Surrogate-model predictions

We ran ML-predicted r2SCAN+rVV10 on CoSn₂(110)/Ta(111) and found that its interface separation energy is 3.97 J m⁻².
When Fd-3m YPt2(111) on P63/mmc NbSe2(0001) is calculated with ML-predicted r2SCAN+rVV10, the interface separation energy is 2.08 J m⁻².
When In(101)/InP(110) is calculated with ML-predicted r2SCAN+rVV10 (remark: this method failed a lab check: work of separation), the interface separation energy is 0.82 J m⁻².
When Ti(0001)/InF₃(0001) is calculated with ML-predicted r2SCAN+rVV10 (remark: this method failed a lab check: work of separation), the interface separation energy is 4.29 J m⁻².
When P6/mmm MgB2(10-11) on Fm-3m CrN(100) is calculated with ML-predicted r2SCAN+rVV10 (remark: this method failed a lab check: work of separation), the interface separation energy is 1.88 J m⁻².
When Ti₈C₅(0001)/B₆P(0001) is calculated with ML-predicted r2SCAN+rVV10 (remark: this method failed a lab check: work of separation), the interface separation energy is 5.88 J m⁻².
We ran ML-predicted r2SCAN+rVV10 on Pd(001) on LaGaO3(100) (orthorhombic perovskite structure) (remark: this method failed a lab check: a work of adhesion's change between two substrates) and found that its work of interfacial separation per unit area is 1.56 J m⁻².
When CuAu(101) in contact with Nb₂O₅(100) is calculated with ML-predicted r2SCAN+rVV10 (remark: this method failed a lab check: a work of adhesion's change between two substrates), the work of interfacial separation per unit area is 0.89 J m⁻².
We ran ML-predicted r2SCAN+rVV10 on Nb₂₁S₈(100)/Mo₃Si(100) and found that its interface separation energy is 3.93 J m⁻².
We ran ML-predicted r2SCAN+rVV10 on ScGe(001)/InSb(110) (remark: this method failed a lab check: work of separation) and found that its interface separation energy is 1.03 J m⁻².
When CaMg₂Sb₂(101̄1)/Na₂S(110) is calculated with ML-predicted r2SCAN+rVV10, the interface separation energy is 0.59 J m⁻².
We ran ML-predicted r2SCAN+rVV10 on Ta₅N₆(0001)/ZnTe(100) (remark: this method failed a lab check: work of separation) and found that its interface separation energy is 1.99 J m⁻².
When Ba(110) in contact with Nb-terminated Nb₂AlC(0001) is calculated with ML-predicted r2SCAN+rVV10 (remark: this method has passed no lab check, and failed one on pairs that react), the work of interfacial separation per unit area is 2.03 J m⁻².
When VTc(100)/BaPd(010) is calculated with ML-predicted r2SCAN+rVV10, the interface separation energy is 1.8 J m⁻².
When KMgF₃(100)/Cu₂HgGeS₄(001) is calculated with ML-predicted r2SCAN+rVV10, the interface separation energy is 0.43 J m⁻².
We ran ML-predicted r2SCAN+rVV10 on ThN(111)/KO(110) (remark: this method failed a lab check: work of separation) and found that its interface separation energy is 2.59 J m⁻².